Estimates, from a fitted model

# ML-estimated shear modulus G [gigapascals]; ML-estimated bulk modulus B [GPa]; ML-estimated melting point [K]; ML-estimated hardness [GPa]
Br5O14Y = 15.3 26.9 590 2.4
InMoB = 97 179 1700 6.8
NaF0.08Cl0.92 = 15.0 26.3 1000 0.22
NiAg2Br4 = 9.4 28.3 720 0.52
CrHgTe4 = 16.6 33.3 950 1.3
cubic Cu2MnRh [Fm-3m] = 58 144 1400 3.1
Zn2SiH2S0.01O4.99 = 26.4 74 1200 4.4
K2.8Rb0.2Bi = 6.4 13.6 970 0.50
Ba0.96Sr0.04 = 5.5 9.5 960 0.38
Ba2Eu2.97La0.03Si7 [P-62m] = 31.9 48.0 1500 4.2
Ru0.8Fe0.2 = 161 283 2100 3.8
trigonal GaH9Ho2 [P-3m1] = 42.4 63 940 4.7
Ba2SrGa2P4 = 30.0 47.3 1600 4.4